Q: What does ML-DFT-r2SCAN give for amorphous In0.56Si0.27Zn0.17O1.55 (remark: a learned potential made the glass)?
A: The static dielectric constant is 12.0.

Q: What does ML-DFT-r2SCAN give for amorphous As15Ba38Mg34Sb13 (remark: a learned potential made the glass)?
A: The static dielectric constant is 17.8.

Q: What does ML-DFT-r2SCAN give for amorphous In0.79La0.21OxNy (N/(N+O) = 0.5) (remark: a learned potential made the glass)?
A: The static dielectric constant is 21.2.

Q: What does ML-DFT-r2SCAN give for amorphous In18Se42S40 (remark: a learned potential made the glass)?
A: The static dielectric constant is 12.1.